Output of a DFT surrogate for real and hypothetical materials:

Compound  Functional  Remark  Formation energy per atom [eV per atom]
amorphous Zr<sub>0.49</sub>Cu<sub>0.27</sub>Al<sub>0.24</sub> alloy  ML-r²SCAN  a learned potential made the glass  -0.2
amorphous Zr–Cu alloy (50 at.% Zr and 50 at.% Cu)  ML-r²SCAN  a learned potential made the glass  0.0
amorphous Co88B9Cr3  ML-r²SCAN  a learned potential made the glass  0.1
amorphous Si86B7Al7  ML-r²SCAN  a learned potential made the glass  0.2
a-Si–C–N (40 at.% Si, 16 at.% C and 44 at.% N, 2.741 g/cm3)  ML-r2SCAN+rVV10  a learned potential made the glass  -0.7
amorphous Fe53Si39La8  ML-r²SCAN  a learned potential made the glass  -0.2
amorphous silicon hafnium yttrium oxynitride (Hf/(Si+Hf+Y) = 0.2, Y/(Si+Hf+Y) = 0.14, N/(N+O) = 0.47)  ML-r2SCAN+rVV10  a learned potential made the glass  -2.3
a-W<sub>0.89</sub>Nb<sub>0.11</sub>O<sub>2.94</sub>  ML-r2SCAN+rVV10  a learned potential made the glass  -2.2
a-Ga<sub>0.58</sub>Si<sub>0.42</sub>O<sub>1.71</sub>  ML-r2SCAN+rVV10  a learned potential made the glass  -2.4
a-As<sub>0.4</sub>Te<sub>0.26</sub>S<sub>0.34</sub>  ML-r2SCAN+rVV10  a learned potential made the glass  0.0
amorphous silicon calcium zirconium oxynitride (Ca/(Si+Ca+Zr) = 0.21, Zr/(Si+Ca+Zr) = 0.19, N/(N+O) = 0.2)  ML-r2SCAN+rVV10  a learned potential made the glass  -2.8
a-Ba<sub>0.36</sub>Hf<sub>0.29</sub>Sc<sub>0.23</sub>Al<sub>0.12</sub>O<sub>1.465</sub>  ML-r2SCAN+rVV10  a learned potential made the glass  -3.5
a-W<sub>0.31</sub>As<sub>0.11</sub>S<sub>0.58</sub>  ML-r2SCAN+rVV10  a learned potential made the glass  -0.5
a-Nb<sub>0.59</sub>Hf<sub>0.27</sub>Pb<sub>0.14</sub>O<sub>2.155</sub>  ML-r2SCAN+rVV10  a learned potential made the glass  -3.0
amorphous Ge49Sb28S10Se13  ML-r2SCAN+rVV10  a learned potential made the glass  0.0
amorphous Ge77Ta15B8 oxynitride with 13% N  ML-r2SCAN+rVV10  a learned potential made the glass  -1.8
amorphous Zr57Ti19Fe12C12 oxide  ML-r2SCAN+rVV10  a learned potential made the glass  -3.3
a-Ta<sub>0.48</sub>B<sub>0.31</sub>Si<sub>0.21</sub>O<sub>2.085</sub>  ML-r2SCAN+rVV10  a learned potential made the glass  -2.9
amorphous Ta76Nb20B4 oxide  ML-r2SCAN+rVV10  a learned potential made the glass  -3.0
a-Ni<sub>0.71</sub>Li<sub>0.07</sub>Si<sub>0.06</sub>N<sub>0.16</sub>  ML-r²SCAN  a learned potential made the glass  0.0
amorphous silicon titanium oxynitride (Ti/(Si+Ti) = 0.08, N/(N+O) = 0.53)  ML-r2SCAN+rVV10  a learned potential made the glass  -1.9
a-Ta<sub>0.57</sub>Sr<sub>0.43</sub>O<sub>1.855</sub>  ML-r2SCAN+rVV10  a learned potential made the glass  -3.2
amorphous Ge29Si10Te57Se4  ML-r2SCAN+rVV10  a learned potential made the glass  0.0
a-Al<sub>0.59</sub>Zr<sub>0.23</sub>P<sub>0.11</sub>La<sub>0.07</sub>O<sub>1.725</sub>  ML-r2SCAN+rVV10  a learned potential made the glass  -3.3